These calculated values have been blurred a little, so none is exact

According to approximate HSE06, Ge on interstitial sites in the +2 charge state in BN (zinc-blende) has an energy barrier for diffusion (excluding formation) (in all three dimensions) of 4.81 eV.